Estimated by a model fitted to DFT

Compound & Symmetry & System & Method & Remark & Result \\
\hline
wurtzite GaN & - & C_i-F_i pair & ML-HSE06 & shallow levels aren't counted & 0/-1 level, VBM-referenced 2.52 eV \\
θ-Al2O3 & - & extra Co atom between lattice sites in the first coordination shell of the Li_i defect & ML-HSE06 & shallow levels aren't counted & +3/+2 charge-state transition energy above the VBM 1.83 eV \\
MgO & Fm-3m & nearest-neighbor pair of a Zn atom occupying a Mg site and substitutional Al on the Mg sublattice & surrogate HSE06 & shallow levels aren't counted & ε(0/-1) above the valence band maximum 6.43 eV \\
beta-Ga2O3 & C2/m & Al on Ga's site next to interstitial C & estimated HSE06 & shallow levels aren't counted & transition level above valence band (+1/0) 3.34 eV \\
rhombohedral perovskite LaAlO3 & - & Ga on La's site next to Nb on La's site & surrogate HSE06 & shallow levels aren't counted & +1/0 charge-state transition energy above the VBM 3.94 eV \\
quartz-type GeO2 & - & Cl on O's site next to Se on O's site & ML-predicted HSE06 & shallow levels aren't counted & thermodynamic +2/+1 level above the valence band 1.07 eV \\
hexagonal La2O3 & - & nearest-neighbor pair of interstitial N and a K interstitial & ML-HSE06 & shallow levels aren't counted & position of the +2/0 level above the VBM 2.41 eV \\
monoclinic HfO2 & P21/c & Be interstitial and interstitial H on neighbouring sites & ML-predicted HSE06 & shallow levels aren't counted & (+3/+1) level measured from the valence band maximum 3.16 eV \\
anatase TiO2 & I41/amd & vacancy of Ti next to interstitial vanadium (V, which isn't a vacancy) & estimated HSE06 & shallow levels aren't counted & transition level ε(+/-) measured from the VBM 1.58 eV \\
monoclinic ZrO2 & - & interstitial Co immediately neighbouring the N_O substitutional defect & ML-estimated HSE06 & shallow levels aren't counted & transition level above valence band (+2/+1) 1.79 eV \\
ZB InP & - & single Be atom replacing In directly beside a single W atom replacing In & ML-HSE06 & shallow levels aren't counted & ε(+2/+1) − E_V 0.62 eV \\
β-Si3N4 & - & nearest-neighbor pair of a vacancy on the nitrogen site and a nitrogen vacancy & ML-estimated HSE06 & shallow levels aren't counted & +4/+2 charge-state transition energy above the VBM 0.15 eV \\
bulk 2H-WS2 & - & first-neighbour pair formed by the Ba_W substitutional defect and the Y_W substitutional defect & ML-predicted HSE06 & shallow levels aren't counted & position of the -1/-2 level above the VBM 1.02 eV \\
wurtzite AlN & P63mc & manganese in place of one aluminum atom paired with nitrogen on the aluminum site & estimated HSE06 & shallow levels aren't counted & E(-3/-4) − E_VBM 5.06 eV \\
wurtzite ZnO & - & substitutional Ag on the Zn sublattice next to Mo substituting for Zn & estimated HSE06 & shallow levels aren't counted & ε(+2/+1) referenced to the valence band edge 1.13 eV \\
diamond & - & nitrogen atom occupying a carbon site paired with an O_C substitution & ML-HSE06 & shallow levels aren't counted & position of the +1/0 level above the VBM 2.21 eV \\
bulk hexagonal BN & - & phosphorus replacing a boron atom beside substitutional nitrogen on the boron sublattice & surrogate HSE06 & shallow levels aren't counted & ε(+1/0) above the valence band maximum 3.15 eV \\
Si-I & - & extra Si atom between lattice sites paired with the F_i defect at nearest-neighbour distance & estimated HSE06 & shallow levels aren't counted & ε(+1/-1) above the valence band maximum 0.96 eV \\
SiGe, ordered as zinc blende (the real alloy is random) & - & O atom occupying a Si site paired with the Ge vacancy & ML-estimated HSE06 & shallow levels aren't counted & thermodynamic +1/0 level above the valence band 0.13 eV \\
4H-SiC & - & Cl_C substitution paired with Cl on the C site & surrogate HSE06 & shallow levels aren't counted & +4/+3 thermodynamic level (from VBM) 1.36 eV \\
sinoite (Si2N2O) & - & nearest-neighbour configuration of S on the N sublattice and a single N atom replacing O & estimated HSE06 & shallow levels aren't counted & +1/0 level, VBM-referenced 1.32 eV \\
InGaZnO4 & P2/m & P_Ga substitutional defect paired with a vacancy on the Ga sublattice at nearest-neighbour distance, an ordered alloy & ML-HSE06 & shallow levels aren't counted & location of ε(0/-1) above the valence band edge 1.19 eV \\
tetragonal SrTiO3 & - & complex of Cl replacing an O atom and Si substituting for O & ML-predicted HSE06 & shallow levels aren't counted & transition level above valence band (0/-1) 2.79 eV \\
2H-WSe2 & P63/mmc & P_Se-Sb_W complex & ML-predicted HSE06 & shallow levels aren't counted & transition level above valence band (0/-1) 0.22 eV \\